We used a machine-learned model to estimate what the named method would give for every value below; these are not calculations or measurements. Some random noise has been added.

The ML-estimated HSE result for the binding energy of the complex (energy released on pairing) for neutral pair from neutral constituents of Ca on La's site next to interstitial C in hexagonal La2O3 (P-3m1) is 1.8 eV.
Estimated pairing energy (neutral defects, positive = bound) for the Nb_{i}-P_{O} associate in B4 zinc oxide (ML-estimated HSE): 2.5 eV.
Evaluating the segregation energy (final minus initial energy as the dopant leaves the semiconductor interior for the best interface site) for a single chlorine interstitial at the SiGe(001) face beneath a layer of Cr (remark: an idealized interface) with ML-estimated r²SCAN gives -2.04 eV.
Within the ML-estimated r²SCAN approximation, the film-substrate work of separation (including relaxation, with the impurity remaining on the surface where it is more stable) for AlF3(10-10) (rhombohedral trifluoride type) coated with Cu3Au(111), with 5.0 atoms of carbon per square nanometre at the boundary (remark: not checked against measurements) takes the value 0.1 J m⁻².
The value we adopt for the ML-estimated HSE association energy (positive if bound) for neutral pair from neutral constituents of Co on W's site next to interstitial Sc in 2H-WSe2 (P63/mmc) is 1.99 eV.
Property: interface segregation energy (lowest-energy interface site minus semiconductor bulk site); system: one antimony atom in place of a host Si atom at the interface that Si(110) forms with Ag (remark: an idealized interface); ML-estimated r²SCAN value: about -1.02 eV.
The ML-estimated r²SCAN prediction for the interface segregation energy of one ruthenium atom in an interstitial position at the LaSi (FeB type)/SiGe(001) interface (remark: an idealized interface) is -2.39 eV.
The ML-estimated r²SCAN result for the work of separation after relaxation of a layer of Ru(0001) on a substrate of IrSi(011) (MnP type) with 8.3 atoms/nm² of fluorine sandwiched between them (remark: not checked against measurements) is 0.1 J m⁻².
The relaxed separation work obtained with ML-estimated r2SCAN+rVV10 for an interface holding 10.4 phosphorus atoms per square nanometre between Sn(100) and VC(001) (rock salt type) (remark: this method has passed no lab check, and failed one on pairs that react) is 0.4 J m⁻².
The ML-estimated r2SCAN+rVV10 prediction for the relaxed adhesion energy (work per area to split the interface, minimized over which surface keeps the impurity) of the Bi(0001)/RuB2(110) (ruthenium diboride type) junction incorporating silicon at 3.8 atoms per nm² (remark: this method has passed no lab check, and failed one on pairs that react) is 1.03 J m⁻².
This section concerns the complex formed when an extra zirconium atom between lattice sites joins a monovacancy with two Te substituted in its first shell in diamond cubic Si (Fd-3m), whose trapping energy (energy released when the neutral cluster binds one more neutral interstitial) in ML-estimated HSE is 1.9 eV.
For the relaxed work of separation (impurity left on the energetically preferred surface) of a film of Ru(0001) on HfO2(001) (baddeleyite structure) with sulfur at a dose of 1.0e15 cm^-2 at the interface (remark: not checked against measurements), ML-estimated r²SCAN yields 0.08 J m⁻².
With exchange and correlation described by ML-estimated r²SCAN, the separation energy per unit area (after relaxation, impurity kept on the side that minimizes the energy) for an overlayer of Ni(111) on Ga2O3(0001) (corundum structure) with a sheet density of 6.2e14 sulfur atoms per cm² at the buried interface (remark: not checked against measurements) is about 0.1 J m⁻².
ML-estimated r2SCAN+rVV10 | an interface holding fluorine at an areal density of 6.2 nm^-2 between La(111) and Ti2N(101) (anti-rutile type) (remark: this method has passed no lab check, and failed one on pairs that react) | relaxed film-substrate work of separation | 1.89 J m⁻²
Checked the ML-estimated HSE binding energy of the complex for neutral defects (positive = bound) for a Li–Sb defect pair (Li(i)–Sb(Ge)) in diamond-cubic Ge and got 0.39 eV.
With exchange and correlation described by ML-estimated r²SCAN, the relaxed work of separation (cost per unit area of detaching the film, with the impurity on the more favourable face) for the Mo(110)/CaO(110) (rock salt type) stack with 3.1e14 atoms/cm² of chlorine between the layers (remark: not checked against measurements) is 0.33 J m⁻².
Evaluating the solute segregation energy (energy with the dopant at its preferred interface site less that with it in the semiconductor) for selenium occupying one Si site at an interface site in the YIn3/Si(110) stack (remark: an idealized interface) with ML-estimated r²SCAN gives -2.9 eV.
For the CuPd(110)/RuO2(100) (rutile type) boundary decorated with a sheet density of 6.2e14 carbon atoms per cm² (remark: this method has passed no lab check, and failed one on pairs that react), the relaxed work of separation (cost per unit area of detaching the film, with the impurity on the more favourable face) expected from ML-estimated r2SCAN+rVV10 is about 1.8 J m⁻².
